Values estimated by a neural network for known or invented materials (not first-principles results)

Crystal, Space group, Method, Hole density of states mass [m_e]
potassium holmium beryllium fluoride KHoBeF6, P2_1/m, ML-DFT-r2SCAN, 14.9
Sr4P2ClBr, P23, ML-r2SCAN+rVV10, 8.0
bismuth manganese oxide Bi3MnO7, Pm, ML-r2SCAN+U, 5.2
Sc2BH10C6O, I-4c2, ML-r2SCAN+rVV10, 6.2
NaMgMn5ZnO10, I-4m2, ML-r2SCAN+U, 5.0
K2ThTe3S12, Pnma, ML-DFT-r2SCAN, 3.61
C6H11N15O6, P-1, ML-r2SCAN+rVV10, 9.6
HAl2O4, C2/c, ML-r2SCAN+U, 6.2
AlAs3S5Cl4, P2_1/m, ML-r2SCAN+rVV10, 5.5
Pb2PtSe3F2, Pnma, ML-r2SCAN+rVV10, 1.60
MgGa2Se4, I-4, ML-r2SCAN+rVV10, 3.10
Ca3SeTe2, P-3m1, ML-DFT-r2SCAN, 0.85
SrCoOSe, Cmc2_1, ML-DFT-r2SCAN, 8.0
copper tin telluride Cu2SnTe2, C2/c, ML-r2SCAN+rVV10, 0.55
NpTl2AgBi3Se8, Pc, ML-r2SCAN+rVV10, 1.28
C14H12Nd2O4Pb, P-1, ML-r2SCAN+rVV10, 6.4